ML-r2SCAN+rVV10 with HSE06 band edges gives a Ge(100)/hexagonal ZnS(101̄0) [4H polytype] stack a VBO (Ge − ZnS) of 2.1 eV. ML-r2SCAN+rVV10 with HSE06 band edges predicts that a SrMg₂Sb₂(0001)/cubic CdSe(110) stack has a VBO (SrMg₂Sb₂ − CdSe) of 1.0 eV.